ML estimates for possibly hypothetical materials (not first-principles results).

Sr₆TiAlCo₂N₇ (P1̄, No. 2) by ML-HSE06 hybrid DFT → predicted band gap 1.5 eV
P21/c Pb2O3(100) on Cmce KO(111), fit 3 by ML-r2SCAN+rVV10 (remark: this method failed a lab check) → work of separation 0.6 J/m²
K2RhSm2I10 (P4/mbm) by ML-HSE06 hybrid DFT (remark: 4f levels left out) → predicted band gap 1.6 eV
PtGe(011) (Pnma)/Nb₃N₅(001) (Cmcm) junction by ML-r2SCAN+rVV10 (remark: this method failed a lab check) → work of separation 1.7 J/m²
monolayer MoSi2N4 on TaC(100) by ML-r2SCAN+rVV10 → unrelaxed work of separation 0.5 J/m²
SiGe (90.625% Ge)/SiGe (84.375% Ge) heterojunction, (001) orientation, at the in-plane lattice constant of Si₀.₂₅Ge₀.₇₅ by ML-HSE06+SOC (remark: this method failed a lab check) → hole barrier from the first layer into the second 0.1 eV
SnS (Pnma), Zr on Sn's site by ML-HSE06 hybrid DFT (remark: further charges may be stable) → transition level above valence band (+1/0) 1.0 eV
Sr₄NiTe₃O₁₂ (Im3̄m, No. 229) by ML-r2SCAN+U → predicted band gap 0.0 eV